Machine-learning estimates, not calculations

{"formula": "P-62m Pd2Si(10-10) on Fm-3m Ir(110)", "xc": "surrogate r2SCAN+rVV10", "ideal work of separation (W_sep) [J/m2]": 4.16}
{"formula": "Pa (101) [I4/mmm]/HfGe2 (001) [Cmcm]", "xc": "surrogate r2SCAN+rVV10", "ideal work of separation (W_sep) [J/m2]": 3.28}
{"formula": "PtGe2 (101) [Pnnm]/PbSe (100) [Fm-3m]", "xc": "surrogate r2SCAN+rVV10", "remark": "this method failed a lab check: work of separation", "ideal work of separation (W_sep) [J/m2]": 1.29}
{"formula": "W5Si3 (100) [I4/mcm]/SiO2 (001) [P4_12_12]", "xc": "surrogate r2SCAN+rVV10", "remark": "this method failed a lab check: work of separation", "ideal work of separation (W_sep) [J/m2]": 2.45}